Neural-network predictions for materials that may not exist (not first-principles results):

* digallium tritelluride in Cc, Ru substituting for Ga (RuGa): ML-DD-RSH-CAM (remark: further charges may be stable) transition level above valence band (+1/0) 0.2 eV